{"compound": "tetragonal Ga4Mg4Ba", "space_group": "P4_2/nmc, no. 137", "method": "ML-r2SCAN meta-GGA", "ρλ [×10⁻¹⁶ Ω m²]": 24.9}
{"compound": "hexagonal AuPd6Sb2", "space_group": "P-62m, no. 189", "method": "ML-r2SCAN meta-GGA", "ρλ [×10⁻¹⁶ Ω m²]": 15.3}
{"compound": "Sr3LaMg4", "space_group": "P4/mmm", "method": "ML-r2SCAN meta-GGA", "ρλ [×10⁻¹⁶ Ω m²]": 22.6}
{"compound": "Sr2Ag12Cu5", "space_group": "R-3m", "method": "ML-r2SCAN meta-GGA", "ρλ [×10⁻¹⁶ Ω m²]": 15.9}
{"compound": "orthorhombic Pt9ZnZr3Ho10Y2", "space_group": "Cmcm, no. 63", "method": "ML-r2SCAN meta-GGA", "ρλ [×10⁻¹⁶ Ω m²]": 26.4}
{"compound": "cubic Ni5Al3Ti3Hf", "space_group": "P-43n, no. 218", "method": "ML-r2SCAN meta-GGA", "ρλ [×10⁻¹⁶ Ω m²]": 20.5}
{"compound": "tetragonal Ti6BRu", "space_group": "P4/mmm, no. 123", "method": "ML-r2SCAN meta-GGA", "ρλ [×10⁻¹⁶ Ω m²]": 15.7}
{"compound": "orthorhombic Sn3Au2Sr2", "space_group": "Cmcm, no. 63", "method": "ML-r2SCAN meta-GGA", "ρλ [×10⁻¹⁶ Ω m²]": 27.6}
{"compound": "orthorhombic Cd4Au2Pr", "space_group": "Pnma, no. 62", "method": "ML-r2SCAN meta-GGA", "ρλ [×10⁻¹⁶ Ω m²]": 21.9}
{"compound": "hexagonal GaAl5Si3", "space_group": "P6_3/mcm, no. 193", "method": "ML-r2SCAN meta-GGA", "ρλ [×10⁻¹⁶ Ω m²]": 9.9}
{"compound": "ZrNb3Zn8", "space_group": "P3m1", "method": "ML-r2SCAN meta-GGA", "ρλ [×10⁻¹⁶ Ω m²]": 26.4}
{"compound": "La2Be2Si2B", "space_group": "R-3", "method": "ML-r2SCAN meta-GGA", "ρλ [×10⁻¹⁶ Ω m²]": 27.1}
{"compound": "orthorhombic AlGaCo", "space_group": "Cmmm, no. 65", "method": "ML-r2SCAN meta-GGA", "ρλ [×10⁻¹⁶ Ω m²]": 15.5}
{"compound": "orthorhombic MoIn2LaO8", "space_group": "Cmmm, no. 65", "method": "ML-r2SCAN meta-GGA", "ρλ [×10⁻¹⁶ Ω m²]": 61.8}
{"compound": "cubic ZnSm4Y", "space_group": "F-43m, no. 216", "method": "ML-r2SCAN meta-GGA", "ρλ [×10⁻¹⁶ Ω m²]": 35.2}
{"compound": "monoclinic Pd24Sn4Ag3Mg", "space_group": "P2, no. 3", "method": "ML-r2SCAN meta-GGA", "ρλ [×10⁻¹⁶ Ω m²]": 17.2}
{"compound": "cubic Fe5MgAs2", "space_group": "I2_13, no. 199", "method": "ML-r2SCAN meta-GGA", "ρλ [×10⁻¹⁶ Ω m²]": 26.6}
{"compound": "tetragonal RhW2V5", "space_group": "I4/mmm, no. 139", "method": "ML-r2SCAN meta-GGA", "ρλ [×10⁻¹⁶ Ω m²]": 11.5}
{"compound": "tetragonal Al3NbTi4", "space_group": "P4/mmm, no. 123", "method": "ML-r2SCAN meta-GGA", "ρλ [×10⁻¹⁶ Ω m²]": 25.7}
{"compound": "monoclinic Ir2PdLa3", "space_group": "C2/c, no. 15", "method": "ML-r2SCAN meta-GGA", "ρλ [×10⁻¹⁶ Ω m²]": 25.8}
{"compound": "ScCoRh4Zn2", "space_group": "Pmmm", "method": "ML-r2SCAN meta-GGA", "ρλ [×10⁻¹⁶ Ω m²]": 16.4}
{"compound": "tetragonal Au2TiAs2", "space_group": "I4/mmm, no. 139", "method": "ML-r2SCAN meta-GGA", "ρλ [×10⁻¹⁶ Ω m²]": 17.7}
{"compound": "hexagonal SnFeTi", "space_group": "P-62m, no. 189", "method": "ML-r2SCAN meta-GGA", "ρλ [×10⁻¹⁶ Ω m²]": 33.5}
{"compound": "tetragonal LaGa3", "space_group": "P4/mmm, no. 123", "method": "ML-r2SCAN meta-GGA", "ρλ [×10⁻¹⁶ Ω m²]": 12.2}